Estimated by a model fitted to DFT

[ML-estimated r2SCAN+rVV10] film of NbRu(111) on Cu₃Sn(100): ideal work of separation = 3.6 J/m²
[ML-estimated r2SCAN+rVV10] film of YGa₂(112̄0) on P(010) (remark: this method failed a lab check: work of separation): ideal work of separation = 0.8 J/m²
[ML-estimated r2SCAN+rVV10] film of TmMg(110) on TaC(100): ideal work of separation = 2.73 J/m²
[ML-estimated r2SCAN+rVV10] Ti(0001) on TiB(101) (remark: this method has passed no lab check, and failed one on pairs that react): ideal work of separation = 5.16 J/m²
[ML-estimated r2SCAN+rVV10] film of Sc₂Si₂O₇(010) on Ag₂GeS₃(100): ideal work of separation = 0.53 J/m²
[ML-estimated r2SCAN+rVV10] film of A15 W(100) on Pd₇Se₂(001): ideal work of separation = 4.1 J/m²
[ML-estimated r2SCAN+rVV10] film of PtIn₂(111) on YSF(0001) (remark: this method failed a lab check: work of separation): ideal work of separation = 0.56 J/m²
[ML-estimated r2SCAN+rVV10] film of Pd₇Se₄(010) on ZrSi₂(010): ideal work of separation = 3.39 J/m²
[ML-estimated r2SCAN+rVV10] film of PtCoO₂(0001) on Bi₄Se₃(0001): ideal work of separation = 2.82 J/m²
[ML-estimated r2SCAN+rVV10] In(101) on Ni2B(101) (CuAl2 structure) (remark: this method has passed no lab check, and failed one on pairs that react): ideal work of separation = 2.67 J/m²
[ML-estimated r2SCAN+rVV10] Cmcm ZrSi(010) on Fd-3m LaPt2(110): ideal work of separation = 2.89 J/m²
[ML-estimated r2SCAN+rVV10] Ca(001) on LaPO₄(010) (remark: this method failed a lab check: a work of adhesion's change between two substrates): ideal work of separation = 0.74 J/m²
[ML-estimated r2SCAN+rVV10] Pm-3n V3Ge(100) on F-43m InSb(100) (remark: this method failed a lab check: work of separation): ideal work of separation = 2.6 J/m²
[ML-estimated r2SCAN+rVV10] film of Ba₅Ta₄O₁₅(0001) on FeAs₂(001): ideal work of separation = 0.96 J/m²
[ML-estimated r2SCAN+rVV10] film of VRh₃(111) on Au(111): ideal work of separation = 3.2 J/m²
[ML-estimated r2SCAN+rVV10] film of SrN₂O₆(100) on ThOS(001): ideal work of separation = 0.53 J/m²